Machine-learning estimates, not calculations

[ML-predicted r2SCAN+rVV10] HoRh(100) (Pm3̄m)/SrZn₂P₂(0001) (P3̄m1) (remark: this method failed a lab check: work of separation): work of separation (WoS) = 2.6 J/m²
[ML-predicted r2SCAN+rVV10] Fm-3m La(100) on I4/mcm Mo2B(211): work of separation (WoS) = 3.2 J/m²
[ML-predicted r2SCAN+rVV10] LiGa(111) (Fd3̄m)/Ga₂O₃(0001) (R3̄c) (remark: this method failed a lab check: work of separation): work of separation (WoS) = 1.9 J/m²
[ML-predicted r2SCAN+rVV10] BaAg₅(112̄1) (P6/mmm)/ZnO(112̄0) (P6₃mc) (remark: this method failed a lab check: work of separation): work of separation (WoS) = 1.3 J/m²
[ML-predicted r2SCAN+rVV10] Im-3m Cs(110) on P4/mmm Ba2Nb5O9(001): work of separation (WoS) = 0.8 J/m²
[ML-predicted r2SCAN+rVV10] AuZn(110) (Pm3̄m)/Li(110) (Im3̄m): work of separation (WoS) = 2.1 J/m²
[ML-predicted r2SCAN+rVV10] P213 PtAl(111) on P-3m1 CaMg2N2(0001) (remark: this method failed a lab check: work of separation): work of separation (WoS) = 2.1 J/m²
[ML-predicted r2SCAN+rVV10] Cu(111)/BiOCl(001) (remark: this method failed a lab check: a work of adhesion's change between two substrates): interfacial cleavage energy = 0.4 J/m²
[ML-predicted r2SCAN+rVV10] Pd₂Si(112̄1) (P6̄2m)/Ta₂O₅(100) (C2/c) (remark: this method failed a lab check: work of separation): work of separation (WoS) = 1.1 J/m²
[ML-predicted r2SCAN+rVV10] SrS₂(001) (I4/mcm)/PrOCl(001) (P4/nmm): work of separation (WoS) = 0.4 J/m²
[ML-predicted r2SCAN+rVV10] CuTe(001) (Pmmn)/GaN(0001)B (P6₃mc) (remark: this method failed a lab check: work of separation): work of separation (WoS) = 0.6 J/m²
[ML-predicted r2SCAN+rVV10] NiS(112̄0) (R3m)/Bi₂O₂Te(101) (I4/mmm) (remark: this method failed a lab check: work of separation): work of separation (WoS) = 0.6 J/m²